Q: What does ML-r2SCAN give for CuZn₆Ge in P4/mmm?
A: The cohesive energy per atom with spin-orbit coupling (SOC) is 2.01 eV per atom.